compound; space group; method; static dielectric constant
Fe7RuO12; P1; ML-r2SCAN+U and HSE06; 19.9
SnGe3Pd2SeS7; P-3; ML-r²SCAN; 15.2
cesium nickel bromide (CsNiBr3); Pm; ML-r2SCAN+U+rVV10 and HSE06; 6.25
K7I8; C2/m; ML-r2SCAN+D4; 5.94
Ba4Ni3F14; P-62m; ML-r²SCAN; 9.6
Sr2AsF; I4_1/amd; ML-HSEsol; 15.3
SrCu2S2; Pnma; ML-r²SCAN; 14.6
LiGaTiGeO6; Cm; ML-GGA-PBEsol; 22.6
Cs2CdTiSe4; I-42m; ML-r2SCANh; 8.2
C14H15NO2S2; P2_1; ML-r²SCAN; 3.82
CuC4N6; Pnnm; ML-r2SCAN and HSE06; 4.08
boron monosulfide (BS); R-3m; ML-r2SCAN and r2SCAN+rVV10; 6.25